Estimates from a network trained on simulations for possibly hypothetical materials (not calculations)

Task: estimate the ML-RPBE result for the (111) surface plane of FeGa4Hg in I4/mcm.
Answer: RPBE adsorption energy of N 0.46 eV

Q: What does ML-RPBE give for the (010) surface plane of nickel diphosphide in C2/c?
A: The RPBE adsorption energy of H is -0.14 eV.